Estimates, from a fitted model

The ML-estimated elastic constant C12 of Cu2 Ge2 Sc1 takes the value 51 GPa. The ML-estimated elastic constant C12 of Ca2 Cl1 O12 P3 Pb3 takes the value 30.0 GPa.